Machine-learning estimates, not calculations

Within ML-predicted HSE06, one C atom in place of a host N atom adjacent to interstitial F in cubic BN is found to have a Fermi-level-dependent binding energy at mid-gap of -0.48 eV.